| compound | symmetry | functional | bulk resistivity times mean free path along the axis where the product is largest [×10⁻¹⁶ Ω m²] |
|---|---|---|---|
| Ir₃Sn₄Re₂Tb₃ | No. 7 | ML-r²SCAN | 55 |